ML estimates for materials that may not exist (not first-principles results).

Calculations on C₄H₄PbN₄O₆ (P2₁/c) with ML-r2SCAN+rVV10 shifted to the HSE06 gap yield a reciprocal dispersive power of 20. Calculations on RbY(SeO$_{4}$)$_{2}$ (P$\bar{3}$m1) with ML-r2SCAN+rVV10 shifted to the HSE06 gap yield a reciprocal dispersive power of 54. Calculations on MnAs$_{2}$O$_{4}$ (P2$_{1}$/c) with ML-r2SCAN shifted to the HSE06 gap yield a reciprocal dispersive power of 29. With ML-r2SCAN shifted to the HSE06 gap, we obtain for Au$_{2}$(CO$_{3}$)$_{3}$ (I2$_{1}$3) a reciprocal dispersive power of 10.